Estimates, from a fitted model

Columns: ML-estimated melting point T_m [K]; ML-estimated Debye temperature θ_D [kelvin]; ML-estimated thermal conductivity λ [W/(cm K)]
La2MgNa2O15Si5, 1584 520 0.0187
Rb1.8Cs0.2TeBr6, 964 130 0.00435
CrAg(AsS3)2, 921 230 0.0109
AlCe4S9Sb, 1659 270 0.0084
DySr, 1201 150 0.156
CaSb (Pm-3m), 1517 250 0.0214
BHo, 1929 350 0.231
Ge12Pt7, 1107 270 0.166
O6ScSm3, 2503 420 0.0344
CaF6H2K2, 689 310 0.0137
In9La26Mo8, 1194 170 0.0109
Rb2LiHoF6, 1166 300 0.0137
AgS2Tl, 885 170 0.0106
V4.72Cr0.05Te4, 1619 250 0.0319
Ta2Yb, 1917 170 0.139
S4Tb3 (I-43d), 2207 280 0.0267
CIr (Fm-3m), 1843 340 0.495
Ga2NCl3, 752 240 0.0271
O19ScTa7, 1897 380 0.0286
BaZn2, 814 160 0.100
MgSi, 1164 510 0.176
CoIn, 1304 300 0.254
CdO4Y2, 2206 400 0.0499
Cl6Li3Pr, 812 280 0.0098